Estimated by a model fitted to DFT

formula & theory & separation work [J/m2] \\
\hline
P63/mmc Pt2B(0001) on Im-3m K(111) & ML-r2SCAN+rVV10 & 1.66 \\
film of C15 YPt2 (111) on hexagonal ZrB2 (0001) & ML-r2SCAN+rVV10 & 4.82 \\